Approximate values from a learned model for real and hypothetical materials (not first-principles results):

LaRh(010)/tetragonal germanium dioxide (100) interface by ML-r2SCAN+rVV10 with HSE06 band edges (remark: this method failed a lab check) => φ_Bn -0.18 eV
CuPb₂S₃ [Pnma] by ML-HSE06 => ΔE_f -0.40 eV atom⁻¹
Y3Ni3Ga8 [Cm], (11-2) surface by ML-r2SCAN => E_vac − E_F 3.98 eV
Cs₂ZnPH [P2₁/m] by ML-r2SCAN+rVV10 => valence-band hole effective mass 2.03 mₑ
Cu(BrO₃)₂ [Pmn2₁] by ML-r2SCAN => bulk modulus B_0 31.2 GPa
Y₆MnSn₂S₁₄ [P3] by ML-r2SCAN => electronic dielectric permittivity ε_el (r2SCAN meta-GGA) 6.85
La₆Te₈IrPdRh [F4̄3m], neutral Rh vacancy (V_Rh), in the rhodium-rich limit by ML-r2SCAN => formation enthalpy 0.49 eV
Li₂NiGeO₄ [Pmn2₁] by ML-r2SCAN+U => bulk modulus B_0 99 GPa
Mg₄CdS₅ [R3m], neutral S vacancy (V_S), in the sulfur-rich limit by ML-r2SCAN+rVV10 => formation enthalpy 3.09 eV
In₀.₃₇₅Ga₀.₆₂₅As–Al₀.₈₇₅Ga₀.₁₂₅As heterointerface, coherently strained to (001)-oriented AlAs₀.₃₇₅P₀.₆₂₅ by ML-HSE06 with spin–orbit coupling (remark: this method failed a lab check) => CBM of Al₀.₈₇₅Ga₀.₁₂₅As relative to In₀.₃₇₅Ga₀.₆₂₅As 0.25 eV
Sc₁₄In₁₉Hg₂Te₃₂Se₄ [C2/m] by ML-r2SCAN+rVV10 => ΔE_f -0.90 eV atom⁻¹
bismuth oxide (1̄01)/iridium(111) interface by ML-r2SCAN+rVV10 with HSE06 band edges => φ_Bn 1.83 eV
Hg₃Se₂Br₂ [I4₁/a] by ML-r2SCAN => high-frequency dielectric constant 5.95
CrMo₂O₆ [P4₂/mnm] by ML-r2SCAN+U => bulk modulus B_0 240 GPa
ZrPt [I41/amd], (101) surface by ML-r2SCAN => E_vac − E_F 3.63 eV
In₂Si₂O₅ [Fm3̄m] by ML-HSEsol => predicted bandgap 2.68 eV